Regarding Cl3Eu3MoO6 (No. 176), its ML-estimated maximum zone-centre phonon frequency is 710 cm-1. Regarding MgS3Ta, its ML-estimated maximum zone-centre phonon frequency is 423 cm-1. Regarding Sr4MgRuGe2O11, its ML-estimated maximum zone-centre phonon frequency is 872 cm-1. Regarding As2CdCs4, its ML-estimated maximum zone-centre phonon frequency is 255 cm-1. Regarding Cs3O8Sb, its ML-estimated maximum zone-centre phonon frequency is 903 cm-1.